Properties predicted by machine learning for real and hypothetical materials

ML-r2SCAN+D3 run on amorphous As55S6Se39 (remark: a learned potential made the glass) finished: predicted gap without tail states = 1.6 eV
ML-DFT-HSE06 run on Pr2MgZrO6 in P21/c (remark: without LO-TO splitting) finished: highest zone-center phonon frequency = 681 cm⁻¹
ML-r2SCAN+rVV10 run on ScBi in #225, (110)-oriented surface finished: work function = 4.3 eV
ML-DFT-r2SCAN run on CaDyP6Pd8 in #194 (remark: 4f levels left out) finished: predicted band gap = 0.0 eV